Provenance: each value below was estimated by a machine-learned model emulating the named method, and none was calculated or measured. Some random noise has been added.

Density functional theory with ML-estimated r2SCAN puts the film-substrate work of separation (including relaxation, with the impurity remaining on the surface where it is more stable) for Cr(110) deposited over P at 0.75 monolayer coverage on tungsten carbide-type TaN(10-10) (remark: not checked against measurements) at 0.6 J/m².
Density functional theory with ML-estimated r2SCAN puts the interfacial work of separation (both surfaces relaxed, impurity retained by the one that binds it more strongly) for Mo(110)/β-YF3-type YF3(010) with 6.0 O atoms per square nanometre between film and substrate (remark: not checked against measurements) at 0.55 J/m².
At the ML-estimated HSE06 level, the full dissociation energy (cost of separating the cluster into a vacancy and individual dopants, all neutral) for a dopant-vacancy complex of composition BeAs2V in Si (Fd-3m) is about 4.76 eV.
In the ML-estimated r2SCAN+rVV10 description of the Ag(111)/rutile-type OsO2(101) interface with 1.0e15 B atoms per square centimetre (remark: this method has passed no lab check, and failed one on pairs that react), the impurity-modified work of separation is 0.9 J/m2.
For interstitial vanadium at the plane of contact between Hf3Ge2 and Si(001) (remark: an idealized interface), the interface segregation energy expected from ML-estimated r2SCAN is -2.3 eV.
With the ML-estimated r2SCAN+rVV10 functional, the relaxed separation energy per unit area for the interface between Cd(0001) and ZrO2(111) (baddeleyite structure) containing O at a dose of 1.3e15 cm^-2 (remark: this method failed a lab check: a work of adhesion's change between two substrates) works out to about 0.4 J/m2.
For Ta at an interstitial site and a single La vacancy on neighbouring sites in La2O3 (P-3m1), the binding energy (neutral pair relative to its separate neutral parts, positive if bound) at the ML-estimated HSE06 level of theory is about 8.9 eV.
